ML estimates for materials that may not exist (not calculations):

ML-r2SCAN+rVV10 predicts that amorphous Si0.67Ge0.21B0.12O1.94 (remark: a learned potential made the glass) has an energy of formation of -2.65 eV per atom. ML-r2SCAN+rVV10 gives amorphous In0.49Ga0.1Sb0.41 (remark: a learned potential made the glass) an energy of formation of 0.00 eV per atom. ML-r2SCAN+rVV10 predicts that amorphous Ge32Sb25Te23Se20 (remark: a learned potential made the glass) has an energy of formation of 0.01 eV per atom. ML-r2SCAN+rVV10 gives amorphous W0.93N0.07 (3.221 g/cc) (remark: a learned potential made the glass) an energy of formation of 0.57 eV per atom. ML-r2SCAN gives amorphous Ni74B23Hf3 (remark: a learned potential made the glass) an energy of formation of -0.14 eV per atom. ML-r2SCAN gives amorphous Cu72Ta15P13 (remark: a learned potential made the glass) an energy of formation of -0.04 eV per atom. ML-r2SCAN+rVV10 predicts that amorphous Te52Sn33Zn9Zr6 oxide (remark: a learned potential made the glass) has an energy of formation of -1.53 eV per atom. ML-r2SCAN+rVV10 predicts that amorphous B48Ge36Si16 oxynitride with 25% N (remark: a learned potential made the glass) has an energy of formation of -1.84 eV per atom. ML-r2SCAN+rVV10 gives amorphous In63Hf26Ta11 oxide (remark: a learned potential made the glass) an energy of formation of -2.50 eV per atom. ML-r2SCAN+rVV10 gives amorphous Sn0.58Al0.32In0.1O1.79 (remark: a learned potential made the glass) an energy of formation of -2.16 eV per atom. ML-r2SCAN+rVV10 gives amorphous C64H23Ta7O6 at 2.711 g/cm³ (remark: a learned potential made the glass) an energy of formation of 0.16 eV per atom. ML-r2SCAN+rVV10 predicts that amorphous Sb70Al30 oxide (remark: a learned potential made the glass) has an energy of formation of -1.90 eV per atom. ML-r2SCAN+rVV10 gives amorphous Ga0.41As0.25S0.34 (remark: a learned potential made the glass) an energy of formation of -0.44 eV per atom. ML-r2SCAN+rVV10 predicts that amorphous Hf0.67B0.13Si0.11Ti0.09O1.935 (remark: a learned potential made the glass) has an energy of formation of -3.45 eV per atom. ML-r2SCAN+rVV10 gives amorphous Hf87Lu13 oxynitride with 13% N (remark: a learned potential made the glass) an energy of formation of -3.47 eV per atom. ML-r2SCAN+rVV10 predicts that amorphous In0.68Zr0.32 (remark: a learned potential made the glass) has an energy of formation of -0.15 eV per atom.